Learned estimates of DFT results for real and hypothetical materials (not calculations):

Li2CdSiSe2S2 (space group Fmm2) by ML-r²SCAN -> Poisson's coefficient ν 0.312
TaAlGe (space group Cmcm) by ML-r²SCAN -> Poisson's coefficient ν 0.249
orthorhombic La₃Zn₃AgSbIr₂Pt (space group Pmmn) by ML-r²SCAN -> Poisson's coefficient ν 0.346
Zr4Sc2Co3Te6 (space group P-1) by ML-r²SCAN -> Poisson's coefficient ν 0.250